Machine-learning estimates, not calculations

With ML-predicted r2SCAN+rVV10, we obtain for a film of cubic Co (110) on orthorhombic ScAlO3 (100) (remark: this method failed a lab check: work of separation) a work of separation of 1.97 J/m².
Calculations on a film of cubic MgSe2 (100) on hexagonal PrBr3 (11-20) with ML-predicted r2SCAN+rVV10 yield a work of separation of 0.22 J/m².
With ML-predicted r2SCAN+rVV10, we obtain for a film of orthorhombic Cu3Al (001) on rhombohedral BaSnF6 (01-12) (remark: this method failed a lab check: work of separation) a work of separation of 0.59 J/m².
With ML-predicted r2SCAN+rVV10, we obtain for a film of orthorhombic TiSi (110) on cubic K3OI (100) (remark: this method failed a lab check: work of separation) a work of separation of 1.65 J/m².
Calculations on a film of hexagonal CdBr2 (0001) [4H polytype] on orthorhombic MgTe2O5 (010) with ML-predicted r2SCAN+rVV10 yield a work of separation of 0.22 J/m².
With ML-predicted r2SCAN+rVV10, we obtain for CoAl(110) on Y2Si2O7(110) (thortveitite structure) (remark: this method failed a lab check: a work of adhesion's change between two substrates) a work of separation of 1.03 J/m².
With ML-predicted r2SCAN+rVV10, we obtain for P63/mmc NiAs(10-10) on P63/mcm Y5Si3(10-10) a work of separation of 2.95 J/m².
With ML-predicted r2SCAN+rVV10, we obtain for a film of TaN (11-20) [P-6m2] on rhombohedral Ga2O3 (01-12) (remark: this method failed a lab check: work of separation) a work of separation of 2.36 J/m².
Calculations on a film of cubic CoSi (111) on rhombohedral Pt2Te3 (0001) with ML-predicted r2SCAN+rVV10 yield a work of separation of 1.66 J/m².
With ML-predicted r2SCAN+rVV10, we obtain for a film of tetragonal Cr5B3 (001) on cubic LaAlO3 (100) (remark: this method failed a lab check: work of separation) a work of separation of 2.73 J/m².
Calculations on B-ended ZrB2 (0001) (aluminium diboride type) with a Ta (110) overlayer with ML-predicted r2SCAN+rVV10 (remark: this method has passed no lab check, and failed one on pairs that react) yield a work of separation of 7.47 J/m².
With ML-predicted r2SCAN+rVV10, we obtain for a film of hexagonal YB2 (10-10) on orthorhombic Si2N2O (010) (remark: this method failed a lab check: work of separation) a work of separation of 2.93 J/m².
With ML-predicted r2SCAN+rVV10, we obtain for a film of cubic Pd (100) on cubic Nb (110) a work of separation of 5.32 J/m².
With ML-predicted r2SCAN+rVV10, we obtain for a film of cubic PrMg2 (110) on trigonal CaO2H2 (0001) (remark: this method failed a lab check: work of separation) a work of separation of 0.7 J/m².
With ML-predicted r2SCAN+rVV10, we obtain for Fm-3m Mg2Ge(110) on Fd-3m Bi2Sn2O7(110) a work of separation of 1.65 J/m².
With ML-predicted r2SCAN+rVV10, we obtain for a film of hexagonal TaB2 (10-12) on tetragonal Ta3B2 (100) a work of separation of 4.71 J/m².
Calculations on a film of tetragonal CoPt (001) on cubic TiIr3 (111) with ML-predicted r2SCAN+rVV10 yield a work of separation of 4.87 J/m².
Calculations on a film of rhombohedral PdCoO2 (0001) on orthorhombic GeF2 (101) with ML-predicted r2SCAN+rVV10 (remark: this method failed a lab check: work of separation) yield a work of separation of 1.92 J/m².
With ML-predicted r2SCAN+rVV10, we obtain for Al-ended Ti3AlC2 (0001) (312 MAX type) with a Pb (111) overlayer (remark: this method has passed no lab check, and failed one on pairs that react) a work of separation of 1.32 J/m².
With ML-predicted r2SCAN+rVV10, we obtain for Fm-3m Cu(111) on I4/mmm MoSi2(001) a work of separation of 3.42 J/m².
With ML-predicted r2SCAN+rVV10, we obtain for a film of orthorhombic LaScO3 (100) on orthorhombic BaMgF4 (010) a work of separation of 1.07 J/m².
With ML-predicted r2SCAN+rVV10, we obtain for a film of tetragonal CuAlTe2 (110) on rhombohedral RbNdS2 (10-14) a work of separation of 0.45 J/m².
With ML-predicted r2SCAN+rVV10, we obtain for a film of orthorhombic CaSnO3 (010) on rhombohedral LiCoO2 (10-14) a work of separation of 2.2 J/m².
With ML-predicted r2SCAN+rVV10, we obtain for a film of tetragonal CuAlS2 (110) on monoclinic ZrS3 (001) a work of separation of 0.34 J/m².